Estimated by a model fitted to DFT

cubic La₂Hf₂O₇ (110) on a TiO₂ (101) [I4₁/amd] substrate by estimated r2SCAN+rVV10 → work of separation (WoS) 1.27 J/m2
tetragonal MnPt (001) on a monoclinic Gd₃BiO₃ (100) substrate by estimated r2SCAN+rVV10 (remark: this method failed a lab check: work of separation) → work of separation (WoS) 2.29 J/m2
Fm-3m Rb2TeCl6(111) on Fm-3m PbS(111) by estimated r2SCAN+rVV10 → work of separation (WoS) 0.19 J/m2
C2/m TaAs2(20-1) on P63/mmc InGaO3(10-12) by estimated r2SCAN+rVV10 (remark: this method failed a lab check: work of separation) → work of separation (WoS) 1.83 J/m2
rhombohedral LaCuO₃ (011̄2) on a cubic Cu₃TaSe₄ (110) substrate by estimated r2SCAN+rVV10 (remark: this method failed a lab check: work of separation) → work of separation (WoS) 1 J/m2
rhombohedral AlF₃ (011̄2) on an orthorhombic NdBO₃ (101) substrate by estimated r2SCAN+rVV10 → work of separation (WoS) 1.1 J/m2
Fm-3m Ag(100) on Amm2 KNbO3(100) by estimated r2SCAN+rVV10 (remark: this method failed a lab check: work of separation) → work of separation (WoS) 0.37 J/m2
orthorhombic PtGe (101) on a rhombohedral Sb (0001) substrate by estimated r2SCAN+rVV10 → work of separation (WoS) 1.13 J/m2
trigonal SrMg₂N₂ (0001) on a tetragonal CuGaS₂ (101) substrate by estimated r2SCAN+rVV10 → work of separation (WoS) 1.14 J/m2
cubic Ni₃Si (110) on a cubic Cu (111) substrate by estimated r2SCAN+rVV10 → work of separation (WoS) 3.64 J/m2
orthorhombic TlAgTe (001) on a hexagonal Na₃P (0001) substrate by estimated r2SCAN+rVV10 → work of separation (WoS) 0.96 J/m2
orthorhombic NiSi (001) on a cubic VTc (110) substrate by estimated r2SCAN+rVV10 → work of separation (WoS) 4.22 J/m2
tetragonal MoSi₂ (101) on a rhombohedral RbLuS₂ (101̄4) substrate by estimated r2SCAN+rVV10 (remark: this method failed a lab check: work of separation) → work of separation (WoS) 0.7 J/m2
tetragonal Mo₂B (211) on a tetragonal Bi₂OS₂ (001) substrate by estimated r2SCAN+rVV10 (remark: this method failed a lab check: work of separation) → work of separation (WoS) 2.32 J/m2
cubic LuRh₂ (100) on an orthorhombic Ni₂Ge (100) substrate by estimated r2SCAN+rVV10 → work of separation (WoS) 3.36 J/m2
cubic Ca (100) on a cubic InAs (110) substrate by estimated r2SCAN+rVV10 (remark: this method failed a lab check: work of separation) → work of separation (WoS) 1.66 J/m2
P63mc MgTe(10-10) on I4/mmm Ba2HfS4(101) by estimated r2SCAN+rVV10 → work of separation (WoS) 0.58 J/m2
cubic TaIr₃ (111) on a cubic Au (111) substrate by estimated r2SCAN+rVV10 → work of separation (WoS) 3.23 J/m2
cubic BaMoO₃ (100) on a cubic Ir₂P (110) substrate by estimated r2SCAN+rVV10 → work of separation (WoS) 2.09 J/m2
cubic Pd (111) on an orthorhombic Sr₃GeO (001) substrate by estimated r2SCAN+rVV10 (remark: this method failed a lab check: work of separation) → work of separation (WoS) 2 J/m2
rhombohedral Ni₃S₂ (101̄1) on a hexagonal YSF (101̄0) substrate by estimated r2SCAN+rVV10 (remark: this method failed a lab check: work of separation) → work of separation (WoS) 0.55 J/m2
P-3m1 HfTe2(0001) on Pnma SrZnO2(001) by estimated r2SCAN+rVV10 (remark: this method failed a lab check: work of separation) → work of separation (WoS) 0.53 J/m2
orthorhombic Pd₂B (010) on a hexagonal Hf₅Ge₃ (101̄0) substrate by estimated r2SCAN+rVV10 → work of separation (WoS) 4.05 J/m2
Ga (010) in contact with zircon-type HfSiO₄ (101) by estimated r2SCAN+rVV10 (remark: this method failed a lab check: a work of adhesion's change between two substrates) → interfacial cleavage energy 1.09 J/m2